Machine-learning estimates, not calculations

Calculations on Hf on Be's site next to N on O's site in wurtzite BeO [P63mc] with ML-estimated HSE06 yield a binding energy (positive if they attract) (between neutral defects) of 5.42 eV.
Calculations on I on O's site next to Ti on Zr's site in monoclinic ZrO2 [P21/c] with estimated HSE06 yield a binding energy (positive if they attract) (I_O(+1) + Ti_Zr(-1) → I_O–Ti_Zr(0)) of 1.08 eV.
With ML-HSE06, we obtain for the Zn(i)–Al(Zn) center in zinc(II) oxide a binding energy (positive if they attract) (Fermi level at the conduction band's bottom) of -0.68 eV.
Calculations on the V(Ti)–Hf(Ti) center in anatase (titania) with surrogate HSE06 yield a binding energy (positive if they attract) (Hf_Ti(0) + v_Ti(0) + h⁺ → Hf_Ti–v_Ti(+1)) of 0.49 eV.
With surrogate HSE06, we obtain for Mo on In's site next to W on In's site in bixbyite In2O3 [Ia-3] a binding energy (positive if they attract) (Mo_In(+2) + W_In(+3) → Mo_In–W_In(+5)) of -1.87 eV.
With ML-HSE06, we obtain for Hf on W's site next to Mo on W's site in 2H-WS2 [P63/mmc] a binding energy (positive if they attract) (Hf_W(0) + Mo_W(0) → Hf_W–Mo_W(0)) of -0.1 eV.
Calculations on the V(Hf)–B(Hf) center in HZO [Pc] (compositionally ordered alloy) with ML-HSE06 yield a binding energy (positive if they attract) (Fermi level at the conduction band's bottom) of -0.28 eV.
Calculations on the Nb(Mo)–B(Mo) center in 2H-molybdenum(IV) sulfide with ML-HSE06 yield a binding energy (positive if they attract) (B_Mo(0) + Nb_Mo(-1) → B_Mo–Nb_Mo(-1)) of 0.14 eV.
Calculations on the Sr(La)–Mg(La) center in hexagonal lanthanum(III) oxide with ML-estimated HSE06 yield a binding energy (positive if they attract) (between neutral defects) of 0.77 eV.
With ML-estimated HSE06, we obtain for the F(i)–K(Ga) center in gallium(III) nitride a binding energy (positive if they attract) (between neutral defects) of 1.7 eV.
With estimated HSE06, we obtain for the Cr(i)–Ag(Si) center in silicon a binding energy (positive if they attract) (Ag_Si(0) + Cr_i(+1) → Ag_Si–Cr_i(+1)) of 1.03 eV.
With estimated HSE06, we obtain for the Mn(i)–H(i) center in ferroelectric orthorhombic hafnium dioxide a binding energy (positive if they attract) (H_i(-1) + Mn_i(-3) → H_i–Mn_i(-4)) of 0.2 eV.
Calculations on the Na(i)–Sc(Al) center in aluminum nitride with ML-HSE06 yield a binding energy (positive if they attract) (Fermi level at the valence band's top) of 0.17 eV.
With estimated HSE06, we obtain for Al on Ti's site next to interstitial vanadium (V, which isn't a vacancy) in tetragonal SrTiO3 [I4/mcm] a binding energy (positive if they attract) (Al_Ti(-1) + vanadium_i(+3) → Al_Ti–vanadium_i(+2)) of 0.47 eV.
Calculations on the K(i)–V(Si) center in alpha-quartz silicon dioxide [P3221] with surrogate HSE06 yield a binding energy (positive if they attract) (v_Si(0) + K_i(+1) → v_Si–K_i(+1)) of 1.13 eV.
Calculations on the P(N)–Li(Si) center in β-silicon nitride with ML-HSE06 yield a binding energy (positive if they attract) (Li_Si(+1) + P_N(+2) → Li_Si–P_N(+3)) of 6.94 eV.